Formula	Symmetry	System	Theory	Remark	Result
La2Hf2Fe3Rh	I-4	-	ML-DFT (r2SCAN)	-	ρλ 24 ×10⁻¹⁶ Ω m²
SrTa₂V₂O₁₁	R3̄m	-	ML-DFT (r2SCAN)	-	energy offset between the first and second valence bands 0.10 eV
P-4m2 HgCdTe2(100) [zincblende (110)] on R-3c GaF3(01-12)	-	-	ML-r2SCAN+rVV10 with HSE06 band edges	-	conduction band offset Ec(HgCdTe₂) − Ec(GaF₃) -1.3 eV
Ba3Ga2Hg3Te2S7	R3	-	ML-r2SCAN+rVV10 shifted to the HSE06 gap	-	589 nm refractive index 2.8
CuMnIn2Se4	Fmm2	-	ML-r2SCAN+rVV10	-	Poisson's ratio ν 0.36
Ni₂Mn₃Ti(PO₄)₆	P1	-	ML-r2SCAN+U	-	elastic stiffness constant C33 217 GPa
ZnGa(CN₂)N	P4̄2₁m	-	ML-r2SCAN+rVV10 shifted to the HSE06 gap	-	photovoltaic efficiency limit of a 0.5 μm film from direct optical transitions 0 %
Ta4CuSiC2	Cmmm	-	ML-DFT (r2SCAN)	-	ρλ 19 ×10⁻¹⁶ Ω m²
LaBiW₂O₉	P2/c	-	ML-r2SCAN shifted to the HSE06 gap	-	linear absorption coefficient (direct transitions, 589 nm) 0 per μm
Ca₂Mg₃BeZn₃As₆	Immm	-	ML-r2SCAN+rVV10	-	theoretical density 4.4 g/cc
Y₂Cu₃Ga	Pmm2	-	ML-DFT (r2SCAN)	-	quasi-static Q_LSPR (−ε1/ε2) at 633 nm 1.2
Ba3Al3Zn2Ag8	P2/m	-	ML-DFT (r2SCAN)	-	bandgap calculated with spin–orbit coupling (SOC) 0.0 eV
AlGaFe₃Co₅	Cm	-	ML-DFT (r2SCAN)	-	μ0M 1.65 T
Ga₂Au₃Zn₇	P2/m	-	ML-DFT (r2SCAN)	-	min. plasma freq. 5.1 eV
Zr₂W₆N₃	Pmma	-	ML-DFT (r2SCAN)	-	mean atomic volume 14 A^3/atom
Sr₃Ag₄Si₄	Immm	-	ML-DFT (r2SCAN)	-	cohesive energy (E_coh) 3.5 eV atom⁻¹
C18H28LiF2N4O6	P-1	-	ML-r2SCAN+rVV10 shifted to the HSE06 gap	-	589 nm refractive index 1.7
Hf4Ru3Ni	Pmmm	-	ML-DFT (r2SCAN)	-	ρλ along the most favorable axis 14 ×10⁻¹⁶ Ω m²
ZnNi₂AsO₆	P1	-	ML-r2SCAN+U	-	P-wave velocity VP 6.9 km s⁻¹
CdZnSe2	Pna21	Tb on Cd's site, in the growth that favours it most	ML-r2SCAN+rVV10 with HSE06 band edges	further charges may be stable	formation energy at the VBM for charge state 0 1.6 eV
ordered Cs₀.₆Li₀.₄I	Pnma	-	ML-DFT (r2SCAN)	-	estimated slope of the minimum direct gap vs. ln(V/V0) -2.7 eV
MgZr2Rh3	P4/mmm	-	ML-DFT (r2SCAN)	probably metallic, and in good metals electrons carry most of the heat	minimum lattice thermal conductivity 0.75 W/(m K)
monoclinic TiO(201̄)/half-Heusler LiAlGe(110) interface	-	-	ML-r2SCAN+rVV10 with HSE06 band edges	this method failed a lab check	hole barrier height 0.0 eV
Ti₆SiP	Pm3̄	-	ML-DFT (r2SCAN)	-	magnetic moment 0.08 μ_B/atom